Output of a DFT surrogate for materials that may not exist (not calculations).

ML-r2SCAN predicts that TaNbPd$_2$ (P4/mmm) has a reflectivity (633 nm) of 69 %.

ML-r2SCAN predicts that LaY$_2$Mg$_2$ (C222$_1$) has a reflectivity (633 nm) of 59 %.